# ML estimates for possibly hypothetical materials (not simulated directly)

CrCo8S8 in Fm-3m, cubic by ML-r2SCAN -> reflectivity (650 nm) 55.6 %
Ni2PtSn4 in C2/m by ML-r2SCAN+rVV10 -> reflectivity (650 nm) 58.1 %
Al21Ga8Si3Ag4 in R3, rhombohedral by ML-r2SCAN -> reflectivity (650 nm) 78.4 %
La3YMg20 in Amm2 by ML-r2SCAN -> reflectivity (650 nm) 74.1 %
Pt2VNb in P4/mmm, tetragonal by ML-r2SCAN -> reflectivity (650 nm) 62.2 %
Y13Sc3 in Amm2 by ML-r2SCAN -> reflectivity (650 nm) 53.0 %
La3Ti9In4GaGe3 in R3m, rhombohedral by ML-r2SCAN -> reflectivity (650 nm) 52.8 %
Mo4PdHg in Pmma, orthorhombic by ML-r2SCAN -> reflectivity (650 nm) 61.0 %
SmAuGa3 in I4mm, tetragonal by ML-r2SCAN -> reflectivity (650 nm) 61.4 %
MoPd8 in I4/mmm, tetragonal by ML-r2SCAN -> reflectivity (650 nm) 72.9 %
CaGe2Al3 in C2/c by ML-r2SCAN -> reflectivity (650 nm) 57.7 %
Sr2Ni4BiAs3 in P-4m2, tetragonal by ML-r2SCAN -> reflectivity (650 nm) 51.3 %
MnAgSbGa in P4mm, tetragonal by ML-r2SCAN -> reflectivity (650 nm) 61.8 %
CeFeB4 in Pbam, orthorhombic by ML-r2SCAN -> reflectivity (650 nm) 48.6 %
Mg2Be2FeRh in Cmcm, orthorhombic by ML-r2SCAN -> reflectivity (650 nm) 59.1 %
CeNi2Zn in P63/mmc, hexagonal by ML-r2SCAN -> reflectivity (650 nm) 58.0 %
La2Au3GaGe4 in P-4m2, tetragonal by ML-r2SCAN -> reflectivity (650 nm) 57.8 %
HfMn6Ge6 in P6/mmm, hexagonal by ML-r2SCAN -> reflectivity (650 nm) 54.2 %
Sc2PdAu3Sn4 in P-4m2, tetragonal by ML-r2SCAN -> reflectivity (650 nm) 59.5 %
ZrTa3Sb4Ru8 in P-3m1, trigonal by ML-r2SCAN -> reflectivity (650 nm) 50.8 %
Sc2IrPd3Sn4 in P-4m2, tetragonal by ML-r2SCAN -> reflectivity (650 nm) 56.3 %
ordered Hf0.25Zr0.5Ti0.25P in I-4m2, tetragonal by ML-r2SCAN -> reflectivity (650 nm) 49.0 %
Sc3Ag5 in Cmmm, orthorhombic by ML-r2SCAN -> reflectivity (650 nm) 50.5 %
NaCu2SbSe4 in I-42m, tetragonal by ML-r2SCAN -> reflectivity (650 nm) 26.4 %